ML estimates for materials that may not exist:

formula & space group & case & method & remark & result \\
\hline
FO$_{2}$Ta & R3m & - & ML-r2SCAN meta-GGA & - & high-frequency dielectric constant ε$_{∞}$ (r2SCAN) 3.6 \\
Co$_{2}$H$_{6}$Ni & R$\bar{3}$m & - & ML-r2SCAN meta-GGA & - & bulk modulus B$_{0}$ 123 GPa \\
B$_{9}$Cs$_{2}$HgSe$_{9}$ (01$\bar{1}$) surface & P$\bar{1}$ & from the bulk band edges & ML-r2SCAN+rVV10 & - & ionization energy 5.1 eV \\
titanium aluminide (101) on W-ended ditungsten boride (001) & - & - & ML-r2SCAN+rVV10 & this method failed a lab check & work of separation 4.8 J/m2 \\